Estimated by a model fitted to DFT

- monoclinic HfO2, silver hopping between interstitial positions, neutral charge state: ML-estimated r2SCAN migration barrier 2.1 eV
- 3C-SiC, diffusion of carbon-site chromium via carbon vacancies, neutral charge state: ML-predicted HSE06 migration barrier 4.95 eV
- diamond cubic Si, silicon interstitial paired with manganese in an interstitial position: surrogate HSE06 E_bind ((Mn(i)–Si(i))⁰ formed from Mn(i)⁰ + Si(i)⁰, positive means attraction) 2.36 eV
- wurtzite GaN, vacant gallium site paired with magnesium replacing gallium: ML-predicted HSE06 E_bind ((Mg(Ga)–Va(Ga))⁰ formed from Mg(Ga)⁻ + Va(Ga)⁺, positive means attraction) 0.56 eV
- β-Ga2O3, nickel in an interstitial position paired with chlorine replacing oxygen: estimated HSE06 E_bind ((Cl(O)–Ni(i))²⁺ formed from Cl(O)⁺ + Ni(i)⁺, positive means attraction) -0.47 eV
- 2H-MoS2 (P63/mmc), K on Mo's site next to Ti on Mo's site: ML-estimated HSE06 (remark: shallow levels aren't counted) (0/-) CTL above the VBM 0.25 eV
- ordered zinc blende In0.5Ga0.5As, ruthenium hopping between interstitial positions, 4+ charge state: ML-predicted r2SCAN migration barrier 1.41 eV
- Al2O3 (R-3c), P migration by the vacancy mechanism, corundum, on Al's site, paired with a vacancy of Al, charge -1: surrogate HSE06 migration barrier 2.71 eV
- monoclinic ZrO2, potassium in an interstitial position paired with iron in an interstitial position: ML-HSE06 E_bind ((Fe(i)–K(i))⁺ formed from Fe(i)⁰ + K(i)⁺, positive means attraction) 0.22 eV
- wurtzite BeO (#186), fluorine in an interstitial position paired with hafnium replacing beryllium: ML-predicted HSE06 (remark: shallow levels aren't counted) (2+/+) CTL above the VBM 0.56 eV